Estimates, from a fitted model

Columns: ML-estimated bulk modulus [GPa]; ML-estimated melting temperature [K]; ML-estimated Debye characteristic temperature [K]
Sr(BrO3)2 = 31.9, 776, 257
NaAs2GaO7 = 84, 1245, 449
Ca0.74Fe0.18Ni0.072Cu0.008Al2O4 = 141, 1913, 638
Cu1.71Ag0.09S = 81, 1200, 260
Sr2YCo3O7 = 121, 1739, 398
MoSiS4 = 40.6, 1286, 321
Y3Hf3As4 = 104, 2359, 287
Hf6AlSiC4 = 179, 2932, 454